Estimates for ideal, clean interfaces

Within surrogate r2SCAN+rVV10, the interface between Fe(110) and Ti2N(110) (anti-rutile type) (remark: this method has passed no lab check, and failed one on pairs that react) is found to have a reversible work per unit area to separate the interface into two free surfaces of 3.93 J/m^2. Pm-3n V3Si(111) on R-3 CaPdF6(01-12) was studied in surrogate r2SCAN+rVV10 (remark: this method failed a lab check: work of separation), where its work per unit area to separate the interface into two free surfaces equals 5.36 J/m^2. Within surrogate r2SCAN+rVV10, the interface between La(001) and Ta-terminated TaB2(0001) (aluminium diboride type) (remark: this method has passed no lab check, and failed one on pairs that react) is found to have a reversible work per unit area to separate the interface into two free surfaces of 2.87 J/m^2. Within surrogate r2SCAN+rVV10, a Ni(100) (Fm-3m)/CdS(10-10) (P6_3mc) stack (remark: this method failed a lab check: work of separation) is found to have a work per unit area to separate the interface into two free surfaces of 1.82 J/m^2. a Cu(111) (Fm-3m)/Ru(0001) (P6_3/mmc) stack was studied in surrogate r2SCAN+rVV10, where its work per unit area to separate the interface into two free surfaces equals 3.94 J/m^2. Within surrogate r2SCAN+rVV10, Pm-3m ScPt(110) on I4/mcm Hf2Ge(211) is found to have a work per unit area to separate the interface into two free surfaces of 2.93 J/m^2. Fm-3m PtIn2(110) on Cmmm Ta5B6(010) was studied in surrogate r2SCAN+rVV10, where its work per unit area to separate the interface into two free surfaces equals 3.01 J/m^2. a Nb3B4(001) (Immm)/TcP3(100) (Pnma) stack was studied in surrogate r2SCAN+rVV10 (remark: this method failed a lab check: work of separation), where its work per unit area to separate the interface into two free surfaces equals 3.56 J/m^2. Fd-3m HfMo2(100) on P-3m1 SrMg2As2(0001) was studied in surrogate r2SCAN+rVV10 (remark: this method failed a lab check: work of separation), where its work per unit area to separate the interface into two free surfaces equals 2.38 J/m^2. a BaAg5(0001) (P6/mmm)/WN(10-10) (P-6m2) stack was studied in surrogate r2SCAN+rVV10, where its work per unit area to separate the interface into two free surfaces equals 1.45 J/m^2. Within surrogate r2SCAN+rVV10, a Co2FeAl(110) (Fm-3m)/Au2O3(110) (Fdd2) stack (remark: this method failed a lab check: work of separation) is found to have a work per unit area to separate the interface into two free surfaces of 4.18 J/m^2. Within surrogate r2SCAN+rVV10, a PdCoO2(0001) (R-3m)/Ag2SO4(001) (Fddd) stack (remark: this method failed a lab check: work of separation) is found to have a work per unit area to separate the interface into two free surfaces of 1.93 J/m^2.